Surrogate-model predictions for materials that may not exist (not first-principles results).

Na₂TcN (Immm) / ML-r²SCAN / atomisation energy per atom: 3.5 eV atom⁻¹
amorphous phosphorus tantalum oxide (Ta/(P+Ta) = 0.14) / ML-r²SCAN+rVV10 (remark: a learned potential made the glass) / mean number of nearest neighbours around a cation: 4.3
Pr₆Al₂Cd₃Cu₁₆Si₂ (C2/m) / ML-r²SCAN / imaginary part of the interband dielectric function at 0.5 eV: 97
Ag₂Al₂TeSe₃ (C2), at 300 K / ML-r²SCAN+rVV10 / polycrystalline lattice thermal conductivity (100 nm grain size): 0.6 W/m·K
Ga₃Sn₅ (Pmmm) / ML-r²SCAN / 33 component of the elastic stiffness tensor in Voigt notation: 69 GPa
La2Ni2Bi (Immm) / ML-r²SCAN / 12 component of the elastic stiffness tensor in Voigt notation: 61 GPa
SnTaO₃ (P6₃/mmc) / ML-r²SCAN / T_lum (film thickness 10 nm): 72 %
YRh₃Ru (Pm3̄m) / ML-r²SCAN / phonon free energy at 200 K: 3 meV per atom